# Machine-learning estimates for possibly hypothetical materials

Calculations on F8MoNaSn2 [P21] with ML-r2SCAN+U yield a B_0 of 21 GPa.
With ML-r2SCAN+rVV10 with HSE06 band edges, we obtain for the 1L-SnS2/CuZn (110) interface (remark: this method failed a lab check) an E_c − E_F at the interface of 0.7 eV.
With ML-r2SCAN+rVV10, we obtain for the 1L-WSSe (Se side down)/CoSi2 (110) interface an unrelaxed W_sep of 0.5 J m-2.
With ML-RPBE, we obtain for the (0001) Al4C8Hf9Sc3 surface [R3m] an oxygen adsorption energy calculated with the RPBE functional of -2.0 eV.
With ML-r2SCAN, quasi-harmonic to first order, we obtain for Cu3Mg [P63/mmc] an α_V/3 at 300 K (r2SCAN) of 17 ×10⁻⁶ K⁻¹.
Calculations on the (110) surface of CsBH4 [P42/nmc] (from the bulk band edges) with ML-DFT (r2SCAN) yield an ionization energy of 6.8 eV.
Calculations on the amorphous N0.9Er0.1O2.4/4H-SiC interface with ML-r2SCAN with hybrid band edges (remark: a learned potential made the glass; this method failed a lab check; 4f levels left out) yield an electron tunneling barrier of 2.0 eV.
With ML-r2SCAN with hybrid band edges, we obtain for the amorphous Zn2Pr2O5/Si interface (remark: a learned potential made the glass; this method failed a lab check; 4f levels left out) an electron tunneling barrier of 0.8 eV.